Within ML-r²SCAN+U, Ba2BiNpO6 (C2/m) (at 300 K) is found to have a monoisotopic lattice thermal conductivity of 1.53 W/(m·K).
Within ML-DFT-r2SCAN, Zr2SnO6 (P-31m) is found to have an isotropic average of the lattice thermal conductivity tensor at 300 K without isotopic disorder (phonon Boltzmann equation, r2SCAN meta-GGA) of 11.7 W/(m·K).
Within ML-DFT-r2SCAN, Fe4Ga6O15 (P21) (at 300 K) is found to have a monoisotopic lattice thermal conductivity of 6.3 W/(m·K).
HgCrO4 (Cmcm) (at 300 K) was studied in ML-DFT-r2SCAN, where its monoisotopic lattice thermal conductivity equals 1.36 W/(m·K).